Machine-learning estimates, not calculations

CdSe (110) (F$\bar{4}$3m) on a Sr$_3$GeO (100) (Pnma) substrate
functional: ML-predicted r²SCAN+rVV10
work of interfacial separation: 1.1 J m-2

Immm Nb3B4(001) on Fm-3m SrSe(100)
functional: ML-predicted r²SCAN+rVV10
remark: this method failed a lab check: work of separation
work of interfacial separation: 1.1 J m-2